Surrogate-model predictions for possibly hypothetical materials

With ML-r2SCAN with hybrid band edges, we obtain for amorphous Ta0.9Be0.1O2.01N0.22 on 4H-SiC (remark: a learned potential made the glass; this method failed a lab check) an electron barrier height of 0.1 eV.
With ML-r2SCAN+U, we obtain for Ac2CoCu16O18 in R-3 a m_e* of 2.6 m_0.
With an ML model of a learned potential, we obtain for a-Ge40S41Si19 a dens. of 3.0 g/cm³.
With ML-r²SCAN, we obtain for tetragonal AgBeInF6 in P42nm, tetragonal a heat of formation of -2.6 eV per atom.
With ML-r2SCAN+rVV10 with HSE06 band edges, we obtain for a substitutional B impurity at the P site in hexagonal Ba3PN in P63/mmc, hexagonal (in the growth that favours it most) (remark: further charges may be stable) a defect formation enthalpy with the Fermi energy at midgap of 2.9 eV.
With ML-r2SCAN+rVV10, we obtain for an Os(0001) coating on Ta-terminated Ta2B(001) (remark: this method failed a lab check) a work of interfacial separation per unit area of 6.1 J/m2.
With ML-r2SCAN+rVV10 with HSE06 band edges, we obtain for F-43m BeS(110) on P63/mmc WS2(0001) a valence-band edge of BeS above that of WS2 of -1.7 eV.
With ML-r2SCAN+rVV10, we obtain for ZrS2 monolayer in contact with Ti3C2Cl2 an unrelaxed interfacial cleavage energy of 0.2 J/m2.